Approximate values: calculated results with some random noise added.

The value we adopt for the approximate HSE06 migration barrier for 3D percolation of boron diffusing interstitially in α-quartz GeO2 (P3_121, +1 charge state) is 2.58 eV.
Our approximate HSE06 estimate of the migration energy along [0 1 0] for bromine diffusing interstitially in ordered crystalline InGaZnO4 (P2/m, +1 charge state) is about 0.94 eV.
The approximate r2SCAN prediction for the energy barrier for migration within the (0 0 1) plane of molybdenum diffusing interstitially in bulk 2H-WSe2 (P6_3/mmc, +2 charge state, unpaired electrons: 4) (remark: r2SCAN's barrier changed by -0.13 eV from the smaller supercell to the larger, so it may not be converged in the cell's size) is 0.94 eV.
The short answer is that the approximate HSE06 energy barrier for migration within the (1 0 0) plane for sulfur diffusing interstitially in monoclinic ZrO2 (P2_1/c, -2 charge state) (remark: r2SCAN's barrier changed by +0.90 eV from the smaller supercell to the larger, so it may not be converged in the cell's size; The r2SCAN search in 240 sites also met a path whose top is at only about 1.1 eV) is 1.3 eV.
The energy barrier for migration within the (0 0 1) plane for vanadium migration by the interstitial mechanism in La2O3 (P-3m1, hexagonal, charge +5) (remark: The lowest form's or the saddle's largest moves, in the smaller cell and then in HSE06, add up to over 0.8 Å, so HSE06's value is less sure), according to approximate r2SCAN, is about 1.5 eV.
The migration energy along [0 1 0] obtained with approximate r2SCAN for V_Al-mediated In_Al diffusion in θ-Al2O3 (C2/m, -3 charge state) is 2.1 eV.
We report the approximate r2SCAN migration barrier for 3D percolation for zinc diffusing interstitially in GaSb (gallium antimonide) (neutral) (remark: At the lowest form or the saddle a carrier is only weakly bound, and spreads over much of the supercell) as 1.6 eV.
Method: approximate r2SCAN; property: energy barrier for migration within the (0 0 1) plane; structure: V_N-mediated O_N diffusion in hexagonal BN (P6_3/mmc, +2 charge state) (remark: The guest and the vacancy have formal charges of one sign, so they may repel, and be kept together only by the definition; At the highest saddle the closed shell isn't the lowest electronic state); value: 5.43 eV.
Within approximate HSE06, the migration barrier for 3D percolation for Cl migration by the interstitial mechanism in ZnTe (F-43m, zinc-blende, charge -1) comes to 1.04 eV.
[approximate HSE06] The migration barrier for 3D percolation for argon diffusing interstitially in GaP (gallium phosphide) (neutral) is 0.9 eV.
